# Surrogate-model predictions (not calculations)

ML-r2SCAN run on barium cobalt arsenate (BaCo2(AsO4)2) [R-3, rhombohedral], neutral vacancy on the oxygen sublattice, O-rich chemical potentials finished: formation energy = 2.35 eV
ML-HSE06 run on arsenous iodide (AsI3) [R-3, rhombohedral], substitutional nitrogen impurity at the arsenic site (remark: further charges may be stable) finished: transition level above valence band (0/-1) = 1.50 eV
ML-r2SCAN run on Ti2In [Cmcm], Ti and In on each other's sites, charge: 0 finished: energy to exchange two nearby atoms = 1.13 eV
ML-DD-RSH-CAM run on Ca2Cr2O7 [Fmm2, orthorhombic], substitutional lithium impurity at the calcium site (remark: further charges may be stable) finished: transition level above valence band (0/-1) = 1.79 eV
ML-r2SCAN+rVV10 with HSE06 band edges run on Fm-3m SnTe(100) on F-43m ZnTe(110) finished: valence offset (film less substrate) = 0.87 eV
ML-r2SCAN with HSE06 band edges run on NiCd2S3 [R-3m, rhombohedral], vacancy on the sulfur sublattice (remark: further charges may be stable) finished: transition level above valence band (+1/0) = 1.16 eV
ML-r2SCAN run on Mo [Im-3m], dilute Cd solute finished: heat of solution from its element = 1.64 eV
ML-r2SCAN run on SrMg2Ga3 [P6/mmm, hexagonal] finished: formation energy = -0.29 eV/atom
ML-r2SCAN+rVV10 with HSE06 band edges run on Bi2Al4O9(001) [Pbam] contacted by Nb2AlC(0001) [P6_3/mmc] (remark: this method failed a lab check) finished: electron barrier = 1.49 eV
ML-HSE06 with spin–orbit coupling run on In0.25Ga0.75As/CdS on InP(001) (remark: this method failed a lab check) finished: hole barrier from the first layer into the second = 1.43 eV
ML-r2SCAN+rVV10 run on K2BaGa2SnTe7 [P-42m, tetragonal] finished: hole mass = 0.77 m_e
ML-r2SCAN+rVV10 run on (10-1)-oriented C12H20N2O2 surface [C2/c, monoclinic] finished: ionization potential = 5.24 eV